{"formula": "interface of LaIn0.25Lu0.75O3 with BaTi0.75Ge0.25O3 (substrate: SrSnO3(001))", "xc": "an ML model of a dielectric-dependent hybrid with spin–orbit coupling", "remark": "this method failed a lab check", "valence band discontinuity ΔEv (positive if higher in LaIn0.25Lu0.75O3) [eV]": 0.23}
{"formula": "ThPtCuIn", "sg": "F-43m", "xc": "ML-r2SCAN", "bulk elastic modulus [GPa]": 123}
{"formula": "AuSbP2F12", "sg": "P2_1/c, monoclinic", "case": "interstitial fluorine", "xc": "ML-r2SCAN+rVV10 with HSE06 band edges", "remark": "further charges may be stable", "(0/-1) acceptor level above the valence band [eV]": 1.75}
{"formula": "Lu3SeBr3", "sg": "C2/m, monoclinic", "case": "(100) facet", "xc": "ML-r2SCAN", "work function [eV]": 3.29}
{"formula": "Sr4GdSn11O16", "sg": "P1, triclinic", "xc": "ML-r2SCAN", "predicted band gap Eg [eV]": 0.88}
{"formula": "bilayer InGeSe3", "xc": "ML-r2SCAN+rVV10", "remark": "this method failed a lab check", "work of separation W_sep [J m-2]": 0.256}
{"formula": "TiTe glass (atomic ratio Ti:Te = 29:71)", "xc": "ML-r2SCAN", "remark": "a learned potential made the glass", "zero-frequency dielectric constant": 26.7}
{"formula": "Ca6Au5P", "sg": "Immm, orthorhombic", "case": "(130) facet", "xc": "ML-r2SCAN", "work function [eV]": 2.83}